A fitted model's guesses for known or invented materials (not calculations).

Calculations on gallium hopping between interstitial positions in cubic ordered GaSb0.75As0.25 (P-43m, no. 215) (path: the easiest) with ML-r²SCAN+rVV10 on a learned potential's paths yield an activation energy for migration of 0.67 eV.
With ML-r²SCAN on a learned potential's paths, we obtain for S migration by the vacancy mechanism in MgS (F-43m) (charge: -2, path: the easiest) an activation energy for migration of 1.41 eV.
Calculations on zinc diffusion via vacancies in cubic Zr3Zn3N (Fd-3m, no. 227) (path: the easiest) with ML-r²SCAN on a learned potential's paths yield an activation energy for migration of 0.78 eV.
Calculations on lithium hopping between interstitial positions in cubic Li3Ge (Pm-3m, no. 221) (path: the easiest) with ML-r²SCAN on a learned potential's paths yield an activation energy for migration of 0.01 eV.
With ML-r²SCAN+rVV10 on a learned potential's paths, we obtain for Te migration by the interstitial mechanism in Ni4GeTe2 (R-3m) (path: the easiest) an activation energy for migration of 0.57 eV.
With ML-r²SCAN on a learned potential's paths, we obtain for indium diffusion via vacancies in monoclinic Ba2Sr3In2 (C2/m, no. 12) (path: the easiest) an activation energy for migration of 1.25 eV.
Calculations on O migration by the vacancy mechanism in Y2Mo3O12 (P41212) (charge: -2, path: the easiest) with ML-r²SCAN on a learned potential's paths yield an activation energy for migration of 0.79 eV.
Calculations on Ta migration by the interstitial mechanism in TaCo6Zn5 (Cmmm) (path: the easiest) with ML-r²SCAN on a learned potential's paths yield an activation energy for migration of 0.98 eV.
With ML-r²SCAN on a learned potential's paths, we obtain for titanium diffusion via vacancies in cubic Ti3Au (Pm-3n, no. 223) (path: the easiest) an activation energy for migration of 0.56 eV.
With ML-HSE06 on a learned potential's paths, we obtain for In migration by the interstitial mechanism in Ga3InAs4 (P-43m) (charge: 3, path: the easiest) an activation energy for migration of 0.82 eV.
With ML-r²SCAN on a learned potential's paths, we obtain for Au migration by the interstitial mechanism in LaPdAu (Pnma) (path: the easiest) an activation energy for migration of 0.34 eV.
Calculations on germanium diffusion via vacancies in cubic Mn2VGe (Fm-3m, no. 225) (path: the easiest) with ML-r²SCAN on a learned potential's paths yield an activation energy for migration of 1.09 eV.
With ML-r²SCAN on a learned potential's paths, we obtain for O migration by the vacancy mechanism in Tb2Sn2O7 (Fd-3m) (charge: -2, path: the easiest) an activation energy for migration of 0.78 eV.
Calculations on S migration by the vacancy mechanism in CoGe2PdSe2S2 (P3m1) (path: the easiest) with ML-r²SCAN on a learned potential's paths yield an activation energy for migration of 1.47 eV.
With ML-r²SCAN on a learned potential's paths, we obtain for Mg migration by the interstitial mechanism in MgGeAs2 (I-42d) (charge: 2, path: the easiest) an activation energy for migration of 0.45 eV.
With ML-r²SCAN on a learned potential's paths, we obtain for manganese diffusion via vacancies in orthorhombic LaHf3Mn2Si3Ge5 (Cmcm, no. 63) (path: the easiest) an activation energy for migration of 2.12 eV.
With ML-r²SCAN on a learned potential's paths, we obtain for lanthanum diffusion via vacancies in tetragonal LaCuC2 (P4_1, no. 76) (path: the easiest) an activation energy for migration of 1.67 eV.
With ML-HSE06 on a learned potential's paths, we obtain for oxygen diffusion via vacancies in orthorhombic Ra2PdO3 (Immm, no. 71) (ion charge: -2, path: the easiest) an activation energy for migration of 1.00 eV.
Calculations on zinc hopping between interstitial positions in monoclinic Zn3Sb2Te8 (C2/c, no. 15) (ion charge: 2, path: the easiest) with ML-HSE06 on a learned potential's paths yield an activation energy for migration of 0.66 eV.
Calculations on rhenium hopping between interstitial positions in monoclinic CrReO4 (P2/c, no. 13) (ion charge: 1, path: the easiest) with ML-r²SCAN on a learned potential's paths yield an activation energy for migration of 1.48 eV.
With ML-r²SCAN on a learned potential's paths, we obtain for Mg migration by the interstitial mechanism in MgBe3S4 (P-43m) (charge: 2, path: the easiest) an activation energy for migration of 0.68 eV.
With ML-HSE06 on a learned potential's paths, we obtain for arsenic hopping between interstitial positions in rhombohedral ordered Cs0.5Rb1.5KAs (R32, no. 155) (path: the easiest) an activation energy for migration of 0.55 eV.
Calculations on zinc hopping between interstitial positions in monoclinic ZnH(OH) (P2_1, no. 4) (ion charge: 2, path: the easiest) with ML-HSE06 on a learned potential's paths yield an activation energy for migration of 0.36 eV.
With ML-r²SCAN+U on a learned potential's paths, we obtain for barium diffusion via vacancies in triclinic BaMo(PO4)2 (P-1, no. 2) (ion charge: 2, path: the easiest) an activation energy for migration of 1.75 eV.
Calculations on zirconium diffusion via vacancies in tetragonal ZrRh5In4 (P4/mmm, no. 123) (path: the easiest) with ML-r²SCAN on a learned potential's paths yield an activation energy for migration of 2.41 eV.
Calculations on barium diffusion via vacancies in orthorhombic barium tin oxide (BaSnO3) (P2_12_12_1, no. 19) (ion charge: 2, path: the easiest) with ML-r²SCAN on a learned potential's paths yield an activation energy for migration of 1.38 eV.
Calculations on silver diffusion via vacancies in monoclinic InAg4P12Au3 (C2/m, no. 12) (path: the easiest) with ML-r²SCAN on a learned potential's paths yield an activation energy for migration of 0.83 eV.
Calculations on oxygen diffusion via vacancies in strontium fluorapatite (S-FAP) (ion charge: 1, path: the easiest) with ML-HSE06 on a learned potential's paths yield an activation energy for migration of 0.48 eV.
Calculations on indium diffusion via vacancies in cubic ordered InAs0.875P0.125 (F-43m, no. 216) (ion charge: 3, path: the easiest) with ML-r²SCAN on a learned potential's paths yield an activation energy for migration of 1.69 eV.
Calculations on S migration by the vacancy mechanism in CoPdPtS2O (R-3m) (path: the easiest) with ML-r²SCAN+U on a learned potential's paths yield an activation energy for migration of 1.93 eV.
With ML-r²SCAN on a learned potential's paths, we obtain for silver hopping between interstitial positions in monoclinic silver bismuth tungstate (AgBiW2O8) (C2/m, no. 12) (ion charge: 1, path: the easiest) an activation energy for migration of 0.93 eV.
With ML-HSE06 on a learned potential's paths, we obtain for oxygen diffusion via vacancies in tetragonal Ba2SrNb2V4O18 (I4cm, no. 108) (ion charge: -2, path: the easiest) an activation energy for migration of 0.66 eV.